Estimates, from a fitted model

Columns: ML-estimated volume per atom [Å³]; ML-estimated Debye temperature θ_D [K]; ML-estimated polycrystalline bulk modulus [GPa]; ML-estimated Young's modulus E [GPa]
Te4Si16H8GaBr8Se8: 25, 175, 15.4, 22.7
AuZnF5: 13.5, 234, 30.3, 47.6
GaLiGe2O6: 10.9, 513, 112, 150
Rb3Y2Br9: 36, 141, 14.3, 19.2
Cd9Sb7.96Bi0.04Cl10O16: 18.5, 222, 45.1, 52
SrAsAu: 24, 229, 63, 89
LiAs2F7 [C2/c, monoclinic]: 14.3, 237, 17.1, 25.4
KO40Si18Ti14: 12.2, 572, 101, 151
Cr6EuSe8: 20, 240, 60, 75
FeMgCsF6: 15.6, 334, 43.0, 65
AsC4Cl7Ga2O4: 23, 174, 8.7, 13.0
Sr2YCu3Se7: 23, 226, 51, 61
Al5H8Br3InNi: 16.8, 248, 20.9, 30.5
Nd5V3O7Se6: 17.0, 282, 102, 107
Al4GeC3.97B0.03: 11.8, 712, 165, 250
PdGa3Gd10: 27, 202, 51, 69